Estimates only: a machine-learned model predicted what each named method would give, and no value below is a calculation or measurement. Some random noise has been added.

In ML-predicted r2SCAN, the interface segregation energy associated with the Ge_Si substitutional defect at the boundary between Si(001) and a film of YGa2 (remark: an idealized interface) is -0.15 eV.
ML-predicted r2SCAN puts the impurity-modified work of separation for Sn(100) in contact with Hf-ended SrHfO3(101) (orthorhombic perovskite structure) across an interface containing F impurities at 1.2e15 cm⁻² (remark: not checked against measurements) at 0.97 J/m².
Within the ML-predicted r2SCAN approximation, the relaxed film-substrate work of separation for Ag(111) on rock salt-type TaN(001) with 0.81 ML of C where the two meet (remark: not checked against measurements) takes the value about 1.3 J/m².
When the Ag(001)/W-ended WC(0001) (tungsten carbide structure) junction incorporating S at an areal density of 3.4 nm^-2 (remark: not checked against measurements) is treated with ML-predicted r2SCAN, the work of separation is 1.16 J/m2.
The ML-predicted HSE06 value of the binding energy (cost of moving the two defects far apart, all species neutral) for the 1NN complex of substitutional Ti with substitutional Cu in germanium is about 0.9 eV.
For the relaxed separation energy per unit area for the Ag(111)/Fe2P-type Pd2Si(11-21) stack with Cl at an areal density of 2.8 nm^-2 between the layers (remark: not checked against measurements), the ML-predicted r2SCAN value is 0.6 J/m2.
For the N_i defect at the junction of RhSi and Ge(001) (remark: an idealized interface), the dopant segregation energy (positive if the dopant prefers the semiconductor interior to every interface site) expected from ML-predicted r2SCAN is -2.4 eV.
ML-predicted r2SCAN predicts the segregation energy (energy change on moving the dopant from inside the semiconductor to its most stable interface site) for Ga on the Si sublattice at an interface site in the TaB2/SiGe(110) stack (remark: an idealized interface) to be -0.2 eV.
